Formula  Symmetry  Case  Theory  Remark  Result
RhTe2/single-layer phosphorene junction  -  -  ML-r2SCAN+rVV10 with HSE06 band edges  this method failed a lab check  electron barrier 1.1 eV
amorphous Ge18Si27Te19S36  -  -  an ML model of a learned potential  -  density 3.0 g/cm³
Sc3Cd4Si2  P-62m  -  ML-r2SCAN  -  formation energy -0.4 eV per atom
amorphous Ge26Si18Sb8Te30Se18  -  -  an ML model of a learned potential  -  density 4.6 g/cm³
Mg2PtSn2O8  C2/m  (100) slab  ML-r2SCAN  -  ionization potential 5.9 eV
TlHg6Os  P-31m  -  ML-r2SCAN  -  resistivity at 300 K 73 μΩ cm
interface of AlSb with Ga0.0625In0.9375As (substrate: InAs(110))  -  -  ML-HSE06 with spin–orbit coupling  this method failed a lab check  electron barrier from the first layer into the second -1.4 eV
SnP2O6  C2/m  -  ML-r2SCAN  -  bulk modulus 43 GPa
FeSO4·H2O  C2/c  -  ML-HSE06, on the structure from r2SCAN+U  -  electronic permittivity 2.6
interface of SrZrO3 with KTaO3 (substrate: PbZr0.75Sn0.25O3(001))  -  -  an ML model of a dielectric-dependent hybrid with spin–orbit coupling  this method failed a lab check  electron barrier from the first layer into the second -1.9 eV
tetragonal Sm2O2Te(101)/trigonal La2O2Se(0001) interface  -  -  ML-r2SCAN+rVV10  this method failed a lab check  work of separation 1.0 J/m²
zircon-type ZrSiO4(100)/orthorhombic BaMgF4(010) interface  -  -  ML-r2SCAN+rVV10  this method failed a lab check  work of separation 0.9 J/m²